The following values are all machine-learning estimates of the named functional's results, rather than calculations or measurements. Some random noise has been added.

Here the complex binding energy for neutral pair from neutral constituents (positive means attraction) for interstitial Hf next to interstitial Nb in α-Al2O3 (R-3c) is given by estimated HSE06 as about 1.7 eV.
For the Nb(110)/polar orthorhombic hafnia-type ZrO₂(100) boundary decorated with Al at 7.8 atoms per nm² (remark: not checked against measurements), we find the estimated r2SCAN relaxed interfacial work of separation to be 1.6 J/m^2.
Checked the estimated HSE06 association energy (energy released on pairing) for neutral defects for a complex of N on the Si site and P on the Ge site in zinc-blende SiGe (ordered alloy structure) and got 1.2 eV.
Question: For the K(110)/WSi₂(001) interface with 2.33 ML of Ti (remark: this method has passed no lab check, and failed one on pairs that react), what is the relaxed separation energy per unit area in estimated r2SCAN+rVV10? Answer: about 1.08 J/m^2.
When a defect pair of Sb incorporated on the C sublattice and Te incorporated on the C sublattice in 4H-SiC (P6_3mc, no. 186) is treated with estimated HSE06, the complex binding energy for neutral defects (positive means attraction) is -0.1 eV.
In the estimated r2SCAN+rVV10 description of Cu(111)/AlF₃(011̄2) with 12.5 F atoms per square nanometre between film and substrate (remark: this method failed a lab check: a work of adhesion's change between two substrates), the relaxed separation work (lower of the values for leaving the impurity on the film or on the substrate) is 0.7 J/m^2.
In the estimated HSE06 description of the (Ga_Ge + Sb_Ge) complex in α-germanium, the binding energy (positive if they attract) (between neutral defects) is 1.52 eV.
